Estimates, from a fitted model

For each compound: ML-estimated volume per atom [Å³]; ML-estimated formation enthalpy [eV/atom]
KGaC = 20.9 0.06
PbBi4O4Se3 = 20.6 -0.9
Ba3Ca2As3BrO12 = 16.32 -2.6
AlTeMo = 20.8 -0.34
TiV3 = 14.66 -0.04
tetragonal EuSr2Bi2Se4F4 (space group I4/mmm, no. 139) = 22.5 -2.4
Rb2TeMo3O12 = 15.69 -1.9
FeCo4Cu4GeS12 = 16.86 -0.48
CeIn7Au3 = 22.6 -0.39
LiRb2InH6 = 15.28 -0.25
Mg3Fe2Ge18 = 18.50 -0.05
K3Ba3As7Te6 = 34.4 -0.9
W0.75Mo0.25I3.23 = 35.6 -0.24
I2SeO3 = 22.3 -0.43
VB0.04Ga2.96 = 15.15 -0.18
Cu2Sm2Ge4S13 = 21.6 -0.9
rhombohedral Ca0.24Sr3.76PdO6 (space group R-3c, no. 167) = 14.53 -2.5
SrAlPd = 23.2 -0.66
Ba3Sr2Ge2N6 = 18.74 -0.8
PrHgSe6O2 = 24.2 -0.9
MgH8C2N4Cl2O2 = 11.67 -0.76
Ni3In2Au = 15.69 -0.21
Li3TeIO4 = 14.95 -1.7
tetragonal RbFeH8N2O8 (space group I-42m, no. 121) = 9.92 -0.79
orthorhombic HoGa2Ge3 (space group Cmc21, no. 36) = 19.71 -0.39
Ag2InCrSe4 = 23.0 -0.48
SnAlCeO4 = 14.33 -3.0
NaY3SiO2.1S4.9 = 17.97 -2.4
Sr2MgY2O6 = 14.11 -3.5
GeP2H18C6Cl4 = 12.12 -0.24
Sr2BaP2O8 = 13.43 -3.3
SrCs6C6N4 = 27.9 -0.32